Estimated by a model fitted to DFT

Q: What does estimated r²SCAN give for interstitial chromium (Crᵢ) diffusion in rutile germanium dioxide (charge state +1)?
A: The migration barrier is 0.52 eV.

Task: estimate the ML-predicted HSE06 result for F migration by the interstitial mechanism in Ge (Fd-3m) (diamond-cubic, charge +1).
Answer: migration barrier 1.52 eV

Q: What does ML-estimated r²SCAN give for Zr migration by the vacancy mechanism in Ag (Fm-3m) (fcc, on Ag's site, paired with a vacancy of Ag)?
A: The migration barrier is 0.72 eV.

Q: What does ML-r²SCAN give for Se migration by the vacancy mechanism in MgO (Fm-3m) (rock-salt, on O's site, paired with a vacancy of O, charge +2)?
A: The migration barrier is 2.83 eV.

Q: What does surrogate HSE06 give for interstitial sulfur (Sᵢ) diffusion in monoclinic zirconia (charge state 0)?
A: The migration barrier is 1.68 eV.

Q: What does surrogate r²SCAN give for interstitial germanium (Geᵢ) diffusion in wurtzite aluminum nitride (charge state -2)?
A: The migration barrier is 1.55 eV.

Q: What does estimated HSE06 give for interstitial platinum (Ptᵢ) diffusion in wurtzite beryllium oxide (charge state +1)?
A: The migration barrier is 1.22 eV.

Q: What does ML-estimated HSE06 give for migration of the Re_C–V_C pair in 3C-silicon carbide (charge state -1)?
A: The migration barrier is 4.33 eV.

Task: estimate the ML-estimated r²SCAN result for interstitial ruthenium (Ruᵢ) diffusion in zinc-blende ZnTe (charge state +2).
Answer: migration barrier 0.96 eV

Q: What does ML-r²SCAN give for interstitial iodine (Iᵢ) diffusion in ordered zinc-blende InGaAs₂ (charge state +1)?
A: The migration barrier is 0.83 eV.

Task: estimate the ML-r²SCAN result for interstitial tungsten (Wᵢ) diffusion in bixbyite scandium oxide (charge state 0).
Answer: migration barrier 2.14 eV

Task: estimate the ML-predicted r²SCAN result for interstitial ruthenium (Ruᵢ) diffusion in bulk 2H-molybdenum disulfide (charge state +1).
Answer: migration barrier 1.29 eV

Task: estimate the ML-estimated r²SCAN result for interstitial cobalt (Coᵢ) diffusion in rutile titanium dioxide (charge state +1).
Answer: migration barrier 0.82 eV

Task: estimate the ML-estimated r²SCAN result for interstitial vanadium diffusion in β-gallium oxide (charge state +2).
Answer: migration barrier 0.88 eV

Task: estimate the ML-predicted HSE06 result for Pt migration by the interstitial mechanism in Si (Fd-3m) (diamond-cubic, charge +1).
Answer: migration barrier 0.38 eV

Q: What does estimated HSE06 give for Cu migration by the interstitial mechanism in HfZrO4 (Pc) (ordered ferroelectric, charge +2)?
A: The migration barrier is 2.02 eV.